Surrogate-model predictions

{"formula": "monoclinic HfO2", "sg": "P21/c", "case": "interstitial N next to a single Lu atom replacing Hf", "xc": "surrogate HSE06", "complex binding energy with E_F at the conduction band's bottom [eV]": -0.39}
{"formula": "zinc-blende ZnSe", "case": "Mg on the Zn sublattice paired with interstitial Cr at nearest-neighbour distance", "xc": "surrogate HSE06", "binding energy of the +1 complex [eV]": 0.16}
{"formula": "diamond cubic Si", "case": "interstitial F atom directly beside an interstitial N atom", "xc": "ML-HSE06", "neutral complex dissociation energy [eV]": 2.43}
{"formula": "rutile SnO2", "case": "first-neighbour pair formed by a single Ca atom replacing Sn and a single As atom replacing Sn", "xc": "surrogate HSE06", "association energy for As_Sn(+1) + Ca_Sn(+1) → As_Sn–Ca_Sn(+2) [eV]": 0.52}
{"formula": "zinc-blende AlAs", "case": "Sn atom occupying an Al site beside a Cl atom occupying an As site", "xc": "estimated HSE06", "binding energy (positive if they attract) (Cl_As(+2) + Sn_Al(+1) → Cl_As–Sn_Al(+3)) [eV]": -0.86}
{"formula": "wurtzite ZnO", "case": "Cd on Zn's site next to S on O's site", "xc": "ML-predicted HSE06", "neutral-state association energy [eV]": -0.04}
{"formula": "bixbyite In2O3", "sg": "Ia-3", "case": "Ca_In-Ta_In complex", "xc": "estimated HSE06", "binding energy associated with Ca_In(-1) + Ta_In(+2) → Ca_In–Ta_In(+1) [eV]": 0.99}
{"formula": "fluorite CaF2", "case": "complex of Be in place of one Ca atom and a F interstitial", "xc": "ML-estimated HSE06", "stabilization energy of the pair in Be_Ca(0) + F_i(0) → Be_Ca–F_i(0) [eV]": 0.76}
{"formula": "4H-carborundum", "case": "vanadium in an interstitial position paired with C-site B", "xc": "surrogate HSE06", "pair binding energy (positive = bound) for Fermi level at the valence band maximum [eV]": 1.75}
{"formula": "crystalline InGaZnO4, with Ga and Zn ordered in rows", "case": "Ga_In-P_O complex", "xc": "ML-predicted HSE06", "binding energy (positive if they attract) (Ga_In(0) + P_O(0) → Ga_In–P_O(0)) [eV]": 0.49}
{"formula": "wurtzite AlN", "sg": "P63mc", "case": "Fe on Al's site next to Fe on Al's site", "xc": "surrogate HSE06", "binding energy of the complex formed via Fe_Al(0) + Fe_Al(+1) → Fe_Al–Fe_Al(+1) [eV]": 0.12}
{"formula": "bixbyite Y2O3", "case": "P on O's site next to interstitial Li", "xc": "ML-predicted HSE06", "binding energy for P_O(+1) + Li_i(+1) → P_O–Li_i(+2) [eV]": 0.06}
{"formula": "zircon, ZrSiO4", "case": "one B atom in place of a host Zr atom immediately neighbouring one Ca atom in place of a host Zr atom", "xc": "surrogate HSE06", "binding energy (positive if they attract) (B_Zr(0) + Ca_Zr(-2) → B_Zr–Ca_Zr(-2)) [eV]": 0.77}
{"formula": "α-Al2O3", "case": "Br substituting for O paired with a Ga atom occupying an Al site", "xc": "surrogate HSE06", "stabilization energy of the pair in Br_O(-1) + Ga_Al(0) → Br_O–Ga_Al(-1) [eV]": 1.9}
{"formula": "bromellite (BeO)", "case": "complex of strontium on the beryllium site and a Cl_i interstitial", "xc": "ML-HSE06", "binding energy (positive if they attract) (Sr_Be(-2) + Cl_i(-3) → Sr_Be–Cl_i(-5)) [eV]": 0.69}
{"formula": "diamond", "case": "one N atom in an interstitial position adjacent to substitutional B on the C site", "xc": "estimated HSE06", "binding energy of the neutral pair [eV]": 3.34}
{"formula": "rhombohedral LaAlO3", "case": "Sn on Al's site next to interstitial Ni", "xc": "surrogate HSE06", "binding energy (positive if they attract) (Sn_Al(+1) + Ni_i(+3) → Sn_Al–Ni_i(+4)) [eV]": -0.5}
{"formula": "In0.5Ga0.5As, with In and Ga in alternate (001) planes (the real alloy is mostly random)", "case": "1NN complex of the Al_Ga substitutional defect with substitutional P on the In site", "xc": "estimated HSE06", "binding energy in the neutral charge state [eV]": 0.14}
{"formula": "diamond-cubic Ge", "sg": "Fd-3m", "case": "nearest-neighbor pair of a F interstitial and Te replacing a Ge atom", "xc": "estimated HSE06", "binding energy when E_F lies at mid-gap [eV]": 0.79}
{"formula": "2H-WS2", "sg": "P63/mmc", "case": "tin atom occupying a tungsten site paired with an oxygen interstitial", "xc": "ML-HSE06", "binding energy when E_F lies at the conduction band's bottom [eV]": -0.65}
{"formula": "wurtzite GaN", "sg": "P63mc", "case": "As on N's site next to interstitial vanadium (V, which isn't a vacancy)", "xc": "surrogate DFT-HSE06", "pair binding energy (positive if bound) for As_N× + vanadiumᵢ•• ⇌ (As_N–vanadiumᵢ)•• [eV]": 0.39}
{"formula": "alpha-quartz GeO2", "sg": "P3121", "case": "C_Ge substitution next to Ta on the Ge site", "xc": "estimated HSE06", "association energy for C_Ge(0) + Ta_Ge(0) + e⁻ → C_Ge–Ta_Ge(-1) [eV]": 0.99}
{"formula": "ZB GaAs", "case": "Fe substituting for Ga immediately neighbouring interstitial Li", "xc": "estimated HSE06", "energy lowering upon pairing, Fe_Ga(0) + Li_i(+1) → Fe_Ga–Li_i(+1) [eV]": 0.12}
{"formula": "h-BN", "sg": "P63/mmc", "case": "Cu on B's site next to a vacancy of N", "xc": "ML-estimated HSE06", "binding energy of the 0 complex [eV]": 4.66}
{"formula": "zinc-blende GaP", "case": "As on P's site next to Fe on Ga's site", "xc": "ML-estimated HSE06", "binding energy (attraction positive) for As_P(0) + Fe_Ga(0) → As_P–Fe_Ga(0) [eV]": 0.18}
{"formula": "β-Ga2O3", "case": "substitutional C on the Ga site adjacent to N occupying one O site", "xc": "ML-predicted HSE06", "binding energy of the complex formed via C_Ga(+1) + N_O(0) → C_Ga–N_O(+1) [eV]": 0.77}
{"formula": "2H-WSe2", "sg": "P63/mmc", "case": "Cr_i-Fe_i complex", "xc": "estimated HSE06", "binding energy in the neutral charge state [eV]": 0.71}
{"formula": "zinc-blende SiGe", "sg": "F-43m", "case": "nearest-neighbour configuration of one Cr atom in an interstitial position and one Sn atom in place of a host Si atom, an ordered alloy", "xc": "estimated HSE06", "binding energy (positive if they attract) (Sn_Si(0) + Cr_i(+1) → Sn_Si–Cr_i(+1)) [eV]": 0.1}
{"formula": "low quartz (SiO2)", "case": "single Ga atom replacing Si next to Sn on the Si sublattice", "xc": "estimated HSE06", "neutral binding energy [eV]": 0.15}
{"formula": "zinc-blende InP", "sg": "F-43m", "case": "Ti at a site normally held by In as a nearest neighbour of the F interstitial", "xc": "ML-predicted HSE06", "charge-neutral pair binding energy [eV]": 1.39}
{"formula": "bulk 2H-MoS2", "case": "P occupying one S site paired with the Si_Mo substitutional defect at nearest-neighbour distance", "xc": "estimated HSE06", "binding energy of the complex formed via P_S(-1) + Si_Mo(0) + h⁺ → P_S–Si_Mo(0) [eV]": 0.63}
{"formula": "zircon-type HfSiO4", "case": "nearest-neighbor pair of substitutional yttrium on the hafnium sublattice and a Sn_Si substitution", "xc": "ML-HSE06", "binding energy (positive if they attract) (Sn_Si(0) + Y_Hf(-1) → Sn_Si–Y_Hf(-1)) [eV]": -0.03}